Surrogate-model predictions

At the ML-r2SCAN+rVV10 level, Pnnm FeSe2(101) on P4/nmm LaSF(101) shows a separation work of 0.97 J m⁻².
At the ML-r2SCAN+rVV10 level, PrCd (110) covered by LaMg (100) shows a separation work of 1.63 J m⁻².
According to ML-r2SCAN+rVV10, Sr (111) on top of TiAl-terminated antiperovskite-type Ti3AlN (001) (remark: this method has passed no lab check, and failed one on pairs that react) has an ideal work of separation (W_sep) of 1.41 J m⁻².
According to ML-r2SCAN+rVV10, LiF (100) covered by VFeSb (100) has a separation work of 0.51 J m⁻².
At the ML-r2SCAN+rVV10 level, RbHoO2 (0001) covered by CoSi (111) (remark: this method failed a lab check: work of separation) shows a separation work of 0.59 J m⁻².
At the ML-r2SCAN+rVV10 level, Y2C3 (100) covered by Pa (110) shows a separation work of 3.46 J m⁻².
According to ML-r2SCAN+rVV10, Rh (100) covered by Zr5Al3C (10-10) has a separation work of 5.51 J m⁻².
According to ML-r2SCAN+rVV10, Nb5Te4 (110) covered by NbAs (001) has a separation work of 2.43 J m⁻².
At the ML-r2SCAN+rVV10 level, K2S3 (010) covered by TaN (10-10) (P-6m2) (remark: this method failed a lab check: work of separation) shows a separation work of 0.61 J m⁻².
According to ML-r2SCAN+rVV10, Ag2F (10-10) covered by Cr3C2 (100) has a separation work of 2.77 J m⁻².
At the ML-r2SCAN+rVV10 level, Ge (100) covered by monoclinic ZrO2 (111) shows a separation work of 0.79 J m⁻².
According to ML-r2SCAN+rVV10, Al (111) on top of TaN (10−11) (ε-TaN type) (remark: this method has passed no lab check, and failed one on pairs that react) has an ideal work of separation (W_sep) of 2.51 J m⁻².